At the ML model of a dielectric-dependent hybrid+SOC level, the NaNbO3/NaSb0.5Ta0.5O3 heterojunction, coherently strained to (001)-oriented KTa0.5Nb0.5O3 (remark: this method failed a lab check) shows a CBO (second layer − the first layer) of 1.07 eV. According to an ML model of a dielectric-dependent hybrid+SOC, the β-Al0.25In0.25Ga1.5O3/β-Ga0.75Al1.25O3 heterojunction, coherently strained to (−201)-oriented β-Al1.25In0.5Ga0.25O3 (remark: this method failed a lab check) has a CBO (second layer − the first layer) of 0.86 eV. According to an ML model of a dielectric-dependent hybrid+SOC, the BaTi0.25Zr0.75O3/KTaO3 heterojunction, coherently strained to (001)-oriented GdScO3 (remark: this method failed a lab check) has a CBO (second layer − the first layer) of -0.56 eV. According to an ML model of a dielectric-dependent hybrid+SOC, the β-Al1.25In0.5Ga0.25O3/β-Al0.25In0.25Ga1.5O3 heterojunction, coherently strained to (−201)-oriented β-In0.5Ga1.5O3 (remark: this method failed a lab check) has a CBO (second layer − the first layer) of -0.59 eV. At the ML model of a dielectric-dependent hybrid+SOC level, the YIn0.75Al0.25O3/KNb0.25Ta0.75O3 heterojunction, coherently strained to (001)-oriented Na0.5Ag0.5NbO3 (remark: this method failed a lab check) shows a CBO (second layer − the first layer) of -2.03 eV. According to an ML model of a dielectric-dependent hybrid+SOC, the β-Al0.25In0.5Ga1.25O3/β-In0.5Al1.5O3 heterojunction, coherently strained to (−201)-oriented β-Al1.25In0.5Ga0.25O3 (remark: this method failed a lab check) has a CBO (second layer − the first layer) of 1.00 eV. At the ML model of a dielectric-dependent hybrid+SOC level, the β-Ga0.75Al1.25O3/β-Ga1.5Al0.5O3 heterojunction, coherently strained to (−201)-oriented β-Al0.5In0.25Ga1.25O3 (remark: this method failed a lab check) shows a CBO (second layer − the first layer) of -0.68 eV. According to an ML model of a dielectric-dependent hybrid+SOC, the Ba0.5Pb0.5Hf0.25Ti0.75O3/SrSn0.25Hf0.75O3 heterojunction, coherently strained to (001)-oriented LaAl0.5Y0.5O3 (remark: this method failed a lab check) has a CBO (second layer − the first layer) of 2.81 eV. According to an ML model of a dielectric-dependent hybrid+SOC, the β-Sc2O3/β-Ga1.75In0.25O3 heterojunction, coherently strained to (001)-oriented β-Ga2O3 (remark: this method failed a lab check) has a CBO (second layer − the first layer) of -1.56 eV. At the ML model of a dielectric-dependent hybrid+SOC level, the BaTi0.25Hf0.75O3/PbTiO3 heterojunction, coherently strained to (001)-oriented LaScO3 (remark: this method failed a lab check) shows a CBO (second layer − the first layer) of -0.93 eV. At the ML model of a dielectric-dependent hybrid+SOC level, the BaTiO3/PbSnO3 heterojunction, coherently strained to (001)-oriented BaSn0.25Ti0.75O3 (remark: this method failed a lab check) shows a CBO (second layer − the first layer) of 0.24 eV. At the ML model of a dielectric-dependent hybrid+SOC level, the β-Ga1.5Al0.5O3/β-Ga0.75Al1.25O3 heterojunction, coherently strained to (−201)-oriented β-In0.25Ga1.75O3 (remark: this method failed a lab check) shows a CBO (second layer − the first layer) of 0.67 eV. At the ML model of a dielectric-dependent hybrid+SOC level, SrTiO3/AgNbO3 on GdScO3(001) (remark: this method failed a lab check) shows a CBO (second layer − the first layer) of -0.64 eV. According to an ML model of a dielectric-dependent hybrid+SOC, the PbZrO3/CaSnO3 heterojunction, coherently strained to (001)-oriented NaTa0.75Sb0.25O3 (remark: this method failed a lab check) has a CBO (second layer − the first layer) of 0.37 eV. At the ML model of a dielectric-dependent hybrid+SOC level, the PbTiO3/AgTaO3 heterojunction, coherently strained to (001)-oriented LSAT (remark: this method failed a lab check) shows a CBO (second layer − the first layer) of 0.32 eV. At the ML model of a dielectric-dependent hybrid+SOC level, the Bi0.5La0.5LuO3/PbTiO3 heterojunction, coherently strained to (001)-oriented SrSnO3 (remark: this method failed a lab check) shows a CBO (second layer − the first layer) of -1.45 eV.